Crystal	Space group	Method	Result
BaCuSn₅	P4/mmm, tetragonal	ML-DFT (r2SCAN)	volume 27 Å³ per atom
K₄Sc₆Si₅SO₂₄	I4mm, tetragonal	ML-r2SCAN+SOC	conduction spin splitting 0 meV
Ti₃Fe₂Zn₂	Cmmm, orthorhombic	ML-DFT (r2SCAN)	highest plasma frequency 4.3 eV
GaAs(100) grown on SrP(101̄0)	-	ML-r2SCAN+rVV10 with HSE06 band edges	conduction offset (film less substrate) 0.2 eV
CaScSb	P4/nmm, tetragonal	ML-DFT (r2SCAN)	states at Fermi level 0.44 per eV per atom
Sr2YNbO6	Fm-3m	ML-DFT (r2SCAN)	hole density of states mass 7 m_e
Mg2AuRh	Cmcm	ML-DFT (r2SCAN)	daylight through a 10 nm film 30 %
Cd2As2O5	P1	ML-hybrid DFT (HSE06)	estimated least direct gap 3.8 eV
LiNbF6	R-3m	ML-r2SCAN shifted to the HSE06 gap	refractive index at 589 nm 1.5
DyAgOS	P4/nmm, tetragonal	ML-hybrid DFT (HSE06)	density 7.7 g/cm³
La₂YZr₁₈Te₆	R3, rhombohedral	ML-DFT (r2SCAN)	absorption of a small sphere in water (700 to 1350 nm) 4.8 μm²/μm³
La₃Mg₅Cu₃Sn₇Pt₉	Pmm2, orthorhombic	ML-DFT (r2SCAN)	daylight through a 10 nm film 32 %
Zr₂ZnGa₃	Cm, monoclinic	ML-DFT (r2SCAN)	volume 17 Å³ per atom
NaTlCu₄P₂Se₈	Pmc2₁, orthorhombic	ML-DFT (r2SCAN)	mean phonon frequency 154 cm-1
Cr₂NiIr	Pmm2, orthorhombic	ML-DFT (r2SCAN)	hydrostatic bulk modulus 179 GPa
NiAs(101̄1) grown on NaBr(100)	-	ML-r2SCAN+rVV10	shortest distance across 2.6 Å
Fr3VAs3O9C	P213	ML-r2SCAN+U	distance to the next conduction band of its spin 0.0 eV
Ag₂BeSnTe₃Se	Cm, monoclinic	ML-r2SCAN+rVV10	vibrational free energy (200 K) -10 meV/atom
LaOBr	P4/nmm, tetragonal	ML-r2SCAN+rVV10	mean phonon frequency 205 cm-1
Sr3Al2O6	C222	ML-r2SCAN+rVV10 and HSE06	strongest infrared line's intensity 998 km/mol
NbOF3	P212121	ML-r2SCAN+SOC	r2SCAN gap with the coupling 4.2 eV
TbNb₆Au₆	P6/mmm, hexagonal	ML-DFT (r2SCAN)	elastic constant (C12) 118 GPa
Ti₂TcPtSb₂	I4̄2d, tetragonal	ML-DFT (r2SCAN)	largest harvesting figure 6.7 GPa
C₁₂H₈F₂N₂O₂	P1̄, triclinic	ML-r2SCAN+rVV10 shifted to the HSE06 gap	estimated onset above band gap 0.08 eV